Surrogate-model predictions

We ran ML-predicted DFT-HSE06 on C on Hf's site next to Te on O's site in HfO2 [Pca21] (remark: shallow levels aren't counted) and found that its E(6+/4+) - E_VBM is 1.04 eV.
We ran ML-DFT-HSE06 on F on O's site next to Mg on Y's site in cubic Y2O3 [Ia-3] (remark: shallow levels aren't counted) and found that its E(+/0) - E_VBM is 0.62 eV.
We ran estimated DFT-HSE06 on a Mg substitutional on Al neighboring a Fe substitutional on Al in sapphire (aluminum(III) oxide) and found that its pairing energy (positive means attraction) for Fe_Al^+ + Mg_Al^0 ⇌ (Fe_Al-Mg_Al)^+ is 0.85 eV.
We ran surrogate DFT-HSE06 on a Co interstitial defect neighboring an As substitutional on N in wurtzite aluminium nitride (remark: shallow levels aren't counted) and found that its E(0/-) - E_VBM is 5.04 eV.
When a H interstitial defect neighboring a W substitutional on Zr in monoclinic zirconium(IV) oxide is calculated with surrogate DFT-HSE06 (remark: shallow levels aren't counted), the E(0/-) - E_VBM is 4.4 eV.
We ran ML-estimated DFT-HSE06 on a Cl substitutional on Si neighboring an Al substitutional on C in 4H-carborundum (remark: shallow levels aren't counted) and found that its E(-/2-) - E_VBM is 3.01 eV.
We ran ML-DFT-HSE06 on P at a substitutional site neighboring Ag at a substitutional site in diamond cubic elemental silicon [Fd-3m] (remark: shallow levels aren't counted) and found that its E_CBM - E(+/0) is 0.83 eV.
When a vanadium interstitial defect neighboring a N substitutional on As in zinc blende gallium monoarsenide is calculated with surrogate DFT-HSE06, the pairing energy (positive means attraction) for n-type limit, EF = Ec is 0.59 eV.
We ran ML-predicted DFT-HSE06 on a Nb substitutional on Ga neighboring a Fe substitutional on Ga in wurtzite gallium mononitride and found that its pairing energy (positive means attraction) for p-type limit, EF = Ev is 0.12 eV.
We ran ML-predicted DFT-HSE06 on a Sc substitutional on In neighboring a Lu substitutional on In in c-diindium trioxide (remark: shallow levels aren't counted) and found that its E(+/0) - E_VBM is 0.39 eV.